Machine-learning estimates, not calculations

We ran ML-r2SCAN+rVV10 on V-terminated V₃Si(001) covered by Ga(010) (remark: this method has passed no lab check, and failed one on pairs that react) and found that its ideal work of separation (W_sep) is 3.54 J/m^2.

When a cubic NbN(100)/hexagonal HfB₂(0001) junction is calculated with ML-r2SCAN+rVV10, the separation work is 3.73 J/m^2.

We ran ML-r2SCAN+rVV10 on CaO(001) covered by Mg(0001) (remark: this method failed a lab check: a work of adhesion's change between two substrates) and found that its ideal work of separation (W_sep) is 0.47 J/m^2.

When a trigonal Ni₂In₃(0001)/cubic Bi₂Ru₂O₇(100) junction is calculated with ML-r2SCAN+rVV10, the separation work is 1.78 J/m^2.

When a hexagonal Mn₅Ge₃(101̄0)/tetragonal Ta₂Se(001) junction is calculated with ML-r2SCAN+rVV10, the separation work is 0.59 J/m^2.

We ran ML-r2SCAN+rVV10 on I4/mmm Ca2ZnN2(001) on P42/mnm ZnF2(100) and found that its separation work is 0.72 J/m^2.

We ran ML-r2SCAN+rVV10 on an orthorhombic HfGe₂(001)/cubic Ag(100) junction and found that its separation work is 1.93 J/m^2.

We ran ML-r2SCAN+rVV10 on I4/mcm CuAl2(110) on P63/mcm Y5Ge3(10-10) and found that its separation work is 2.39 J/m^2.

When a tetragonal Ta₃B₂(100)/orthorhombic Pt₂Ge₃(100) junction is calculated with ML-r2SCAN+rVV10, the separation work is 5.74 J/m^2.

We ran ML-r2SCAN+rVV10 on a tetragonal V₃S(110)/tetragonal NbRu(101) junction and found that its separation work is 3.88 J/m^2.

We ran ML-r2SCAN+rVV10 on a tetragonal Hf₃Si₂(110)/hexagonal Ru₇B₃(0001) junction and found that its separation work is 5.43 J/m^2.

When a cubic LuIr₂(110)/cubic CeO₂(110) junction is calculated with ML-r2SCAN+rVV10 (remark: this method failed a lab check: work of separation), the separation work is 2.31 J/m^2.